# Machine-learning estimates for materials that may not exist (not first-principles results)

Formula; Symmetry; Case; Functional; Surface formation energy [J/m²]
Ni(VO₃)₂(10-10); R-3, rhombohedral; -; ML-r2SCAN+U+rVV10; 0.85
Gd₂WN₃(110); Immm, orthorhombic; -; ML-r2SCAN; 1.40
Ba2GaSbS5; Pnma; (112) surface; ML-r2SCAN+rVV10; 0.52
SmTa₂Fe₃B₁₃(510); C2/m, monoclinic; -; ML-r2SCAN; 2.16
Ca₄SbTe₃(219); I4/mmm, tetragonal; -; ML-r2SCAN; 0.40
Ta₅Si₄(10-2); P2₁/m, monoclinic; -; ML-r2SCAN; 2.13
YPt₂Ge(211); Pnma, orthorhombic; -; ML-r2SCAN; 1.31
C₁₈H₁₂N₄(010); P-1, triclinic; -; ML-r2SCAN+rVV10; 0.12
CaAl₂SiO₄(OH)₄(112); I4₁/a, tetragonal; -; ML-r2SCAN; 1.01
Mn3As; Immm; (100) surface; ML-r2SCAN; 1.05
LaCoIn₂Bi(001); P4/mmm, tetragonal; -; ML-r2SCAN+rVV10; 0.85
Pd₂CuAl₄(0001); R-3m, rhombohedral; -; ML-r2SCAN; 1.42
SrPd3Si2; Imma; (100) surface; ML-r2SCAN; 1.11
TaSi₃(110); I4/mmm, tetragonal; -; ML-r2SCAN; 1.82
Sc₅Y₂Hf₃Ge₄N₆(100); Cm, monoclinic; -; ML-r2SCAN; 1.40
CoIrAsO6; P-31c; (10-12) surface; ML-r2SCAN; 1.04